Ni2As (Pnma), neutral Ni vacancy, Ni-rich by ML-r²SCAN → change of net moment 0.00 μB
InF3 (Cmcm), (011) surface, from the bulk band edges by ML-r²SCAN → electron affinity 6.05 eV
1T-CoSe2 by ML-r2SCAN+rVV10 → interband ε2 (1.25 eV) 18.9
ZrLuO3 (Pnma) by ML-r2SCAN+U and HSE06 → electronic polarisability 8.7 Å³ per formula unit
Ga3Sc10Sb3 (Pmm2) by ML-r²SCAN → interband ε2 (3 eV) 10.7
CoNaRbBr4 (P2_1/m) by ML-r2SCAN+U+rVV10 shifted to the HSE06 gap → predicted onset above band gap 0.068 eV
ReRaO4 (R-3c) by ML-r2SCAN + SOC → valence spin splitting 0.00 meV
Na10Zn2Cu3F20 (Pmma) by ML-r2SCAN+U → volume 12.2 Å³ per atom